Estimates for ideal, clean interfaces

ML-predicted r2SCAN+rVV10 run on Fm-3m VN(100) on F-43m YNiSb(100) (remark: this method failed a lab check: work of separation) finished: work of separation per unit area = 1.8 J m-2
ML-predicted r2SCAN+rVV10 run on trigonal Se (10-10) on a rhombohedral CaPtF₆ (11-20) substrate finished: work of separation per unit area = 0.4 J m-2
ML-predicted r2SCAN+rVV10 run on cubic HfRu (110) on a tetragonal Pt₂Si (100) substrate finished: work of separation per unit area = 4.1 J m-2
ML-predicted r2SCAN+rVV10 run on Pnma SrSnO3(001) on Pnma Sb2S3(100) finished: work of separation per unit area = 0.6 J m-2
ML-predicted r2SCAN+rVV10 run on Pm-3n Mo3Ge(100) on Fm-3m SnTe(110) (remark: this method failed a lab check: work of separation) finished: work of separation per unit area = 2.3 J m-2
ML-predicted r2SCAN+rVV10 run on hexagonal CoSn (0001) on a tetragonal CuInTe₂ (001) substrate (remark: this method failed a lab check: work of separation) finished: work of separation per unit area = 1.9 J m-2
ML-predicted r2SCAN+rVV10 run on Pb(001) on CoSi2(110) (fluorite structure) (remark: this method has passed no lab check, and failed one on pairs that react) finished: interface separation energy = 1.5 J m-2
ML-predicted r2SCAN+rVV10 run on cubic Al (110) on an orthorhombic GeSe (001) substrate (remark: this method failed a lab check: work of separation) finished: work of separation per unit area = 0.8 J m-2
ML-predicted r2SCAN+rVV10 run on cubic TbTe (100) on a tetragonal CsAgO (110) substrate (remark: this method failed a lab check: work of separation) finished: work of separation per unit area = 0.6 J m-2
ML-predicted r2SCAN+rVV10 run on rhombohedral RbTmS₂ (10-14) on a monoclinic SrBi₂O₄ (100) substrate finished: work of separation per unit area = 0.4 J m-2
ML-predicted r2SCAN+rVV10 run on cubic YB₁₂ (100) on a tetragonal In (110) substrate finished: work of separation per unit area = 2 J m-2
ML-predicted r2SCAN+rVV10 run on P63/mmc Ru(10-11) on I41/amd Sn(101) finished: work of separation per unit area = 3.5 J m-2